Estimated by a model fitted to DFT

At the surrogate HSE06 level, a Zn vacancy next to a K_i interstitial in zincite (ZnO) shows a complex binding energy, v_Zn(-1) + K_i(+1) → v_Zn–K_i(0) of 1.83 eV. At the ML-HSE06 level, a strontium atom occupying a tungsten site beside sodium on the tungsten site in 2H-WSe2 shows a binding energy when E_F lies at the conduction band's bottom of -0.52 eV. At the estimated HSE06 level, substitutional Sc on the In site directly beside the Li_In substitutional defect in zinc-blende InP shows a neutral binding energy of 0.09 eV. At the ML-predicted HSE06 level, the first-neighbour pair formed by the Mn_i defect and the P-on-Si substitution in c-Si shows a stabilization energy of the pair in P_Si(+1) + Mn_i(0) + e⁻ → P_Si–Mn_i(0) of 0.38 eV. At the ML-HSE06 level, C on O's site next to Cu on Hf's site in monoclinic HfO2 shows a binding energy (positive if they attract) (C_O(+1) + Cu_Hf(-2) → C_O–Cu_Hf(-1)) of 3.27 eV. At the ML-predicted HSE06 level, a lutetium atom occupying a titanium site beside a Li_Ti substitution in anatase TiO2 shows a binding energy (positive if they attract) (Fermi level at the conduction band's bottom) of -0.24 eV. According to estimated HSE06, the nearest-neighbour pair of Sr substituting for Zr and the Mn interstitial in HfZrO4 [Pc] (an ordered alloy) has a reaction energy gain for Sr_Zr(-2) + Mn_i(+4) → Sr_Zr–Mn_i(+2) of 1.92 eV. According to ML-HSE06, the nearest-neighbour configuration of a single Cu interstitial and Mg at a site normally held by Y in cubic Y2O3 [Ia-3] has a binding energy (positive if they attract) (Mg_Y(0) + Cu_i(+2) → Mg_Y–Cu_i(+2)) of 1.14 eV. According to surrogate HSE06, the F_O-O_N pair in sinoite (Si2N2O) has a binding energy of the +2 complex of -0.67 eV. According to ML-predicted HSE06, Be on Al's site next to interstitial Li in w-AlN has a binding energy associated with Be_Al(-1) + Li_i(+1) → Be_Al–Li_i(0) of 1.19 eV. According to surrogate HSE06, a Se atom occupying an O lattice site neighboring interstitial vanadium in alpha-quartz O$_2$Si (remark: shallow levels aren't counted) has a (3+/2+) thermodynamic transition level above the valence band edge of 0.14 eV. According to ML-estimated HSE06, a complex of Al in place of one Ge atom and Ca substituting for Ge in quartz-type GeO2 (remark: shallow levels aren't counted) has a thermodynamic +1/0 level above the valence band of 1.17 eV. According to surrogate HSE06, substitutional Sb on the C site and N occupying one C site side by side in 4H-SiC has a binding energy (positive if they attract) (N_C(+1) + Sb_C(+1) + e⁻ → N_C–Sb_C(+1)) of 0.18 eV. According to ML-estimated HSE06, calcium at a gallium site next to a vacancy on the phosphorus site in zinc-blende GaP [F-43m] has an energy released by the reaction Ca_Ga(-1) + v_P(+1) → Ca_Ga–v_P(0) of 1.36 eV. According to estimated HSE06, a complex of Fe replacing a Ga atom and Mn replacing a Ga atom in β-Ga2O3 [C2/m] has a stabilization energy of the pair in Fe_Ga(+1) + Mn_Ga(+1) → Fe_Ga–Mn_Ga(+2) of -0.06 eV. According to surrogate HSE06, the Ni interstitial next to Mg at a site normally held by Sc in bixbyite Sc2O3 has a binding energy of the pair in charge state 0 of 0.66 eV.